Predictions of a model fitted to DFT for known or invented materials (not simulated directly):

With ML-r²SCANh, we obtain for In8Ra8O19 (space group No. 8) an εs of 16.3.